## NdS₂ in P4/nmm
ML-r²SCAN+rVV10 results
ε2 at 0.5 eV excluding the intraband (Drude) term: 1.56

## Zr₂BeTaN in P4/mmm
ML-DFT-r2SCAN results
ε2 at 0.5 eV excluding the intraband (Drude) term: 45.0

## MgTiNiRh in F-43m
ML-DFT-r2SCAN results
ε2 at 0.5 eV excluding the intraband (Drude) term: 68

## ScZnSn₂Pd₂ in P4/mmm
ML-DFT-r2SCAN results
ε2 at 0.5 eV excluding the intraband (Drude) term: 54

## Cd₂CoPtN in P4/mmm
ML-DFT-r2SCAN results
ε2 at 0.5 eV excluding the intraband (Drude) term: 34.9

## Ba₆Sr₃Si₃Ag₂N in R3̄m
ML-r²SCAN+rVV10 results
ε2 at 0.5 eV excluding the intraband (Drude) term: 9.8

## HfZr₆Fe₉Ni₅ in P6₃/mmc
ML-DFT-r2SCAN results
ε2 at 0.5 eV excluding the intraband (Drude) term: 85

## AlNiZn4 in P-6m2
ML-DFT-r2SCAN results
ε2 at 0.5 eV excluding the intraband (Drude) term: 53

## Sc₃AuN in Cmcm
ML-DFT-r2SCAN results
ε2 at 0.5 eV excluding the intraband (Drude) term: 41.8

## CaTaNb₂Zn₂Se₆ in P4/mmm
ML-DFT-r2SCAN results
ε2 at 0.5 eV excluding the intraband (Drude) term: 8.0

## BaSr2La6 in I-4m2
ML-DFT-r2SCAN results
ε2 at 0.5 eV excluding the intraband (Drude) term: 78

## BaZnGe in P6̄m2
ML-DFT-r2SCAN results
ε2 at 0.5 eV excluding the intraband (Drude) term: 5.3

## Sr4NiZn3 in Pmm2
ML-r²SCAN+rVV10 results
ε2 at 0.5 eV excluding the intraband (Drude) term: 67

## MnRhIrO₆ in P3̄1c
ML-r²SCAN+U results
ε2 at 0.5 eV excluding the intraband (Drude) term: 26.8

## Ti6GaGe in Pm-3
ML-DFT-r2SCAN results
ε2 at 0.5 eV excluding the intraband (Drude) term: 75

## Zr14TiAlCo7Si8Ge7 in Cmmm
ML-DFT-r2SCAN results
ε2 at 0.5 eV excluding the intraband (Drude) term: 49

## Ba₄GaCu₁₂GeBi₂ in C2/m
ML-DFT-r2SCAN results
ε2 at 0.5 eV excluding the intraband (Drude) term: 54

## LaMgPt in P-62m
ML-DFT-r2SCAN results
ε2 at 0.5 eV excluding the intraband (Drude) term: 77

## Ta₂Co₂CuIrCa₂ in P4̄m2
ML-DFT-r2SCAN results
ε2 at 0.5 eV excluding the intraband (Drude) term: 44.3

## Sc₂Pd₂Zn₃ in C2/m
ML-DFT-r2SCAN results
ε2 at 0.5 eV excluding the intraband (Drude) term: 77

## ScPtN in P63mc
ML-DFT-r2SCAN results
ε2 at 0.5 eV excluding the intraband (Drude) term: 28.0

## La₄ZnGaAs₂ in R3̄m
ML-DFT-r2SCAN results
ε2 at 0.5 eV excluding the intraband (Drude) term: 37.9

## Ca₃PtAl₃Sn₂ in P6̄2m
ML-DFT-r2SCAN results
ε2 at 0.5 eV excluding the intraband (Drude) term: 9.2

## LaPd₉Sb₂ in P4/mmm
ML-DFT-r2SCAN results
ε2 at 0.5 eV excluding the intraband (Drude) term: 55

## Pt2Au5In in I4/mmm
ML-DFT-r2SCAN results
ε2 at 0.5 eV excluding the intraband (Drude) term: 59

## NbAlInMo₃C₂ in R3m
ML-DFT-r2SCAN results
ε2 at 0.5 eV excluding the intraband (Drude) term: 41.3

## La₂InSn₃ in Cm
ML-DFT-r2SCAN results
ε2 at 0.5 eV excluding the intraband (Drude) term: 64

## Nd3Pd2Pt5Au8 in P63/mmc
ML-DFT-r2SCAN results
ε2 at 0.5 eV excluding the intraband (Drude) term: 73

## YRh₂Pd₃ in P6/mmm
ML-DFT-r2SCAN results
ε2 at 0.5 eV excluding the intraband (Drude) term: 90

## CaBaInAl in F4̄3m
ML-DFT-r2SCAN results
ε2 at 0.5 eV excluding the intraband (Drude) term: 36.7

## Sr₃GaGe₃ in Imm2
ML-DFT-r2SCAN results
ε2 at 0.5 eV excluding the intraband (Drude) term: 14.6

## Sc₂Pd₃SnSi₄ in P4̄m2
ML-DFT-r2SCAN results
ε2 at 0.5 eV excluding the intraband (Drude) term: 45.0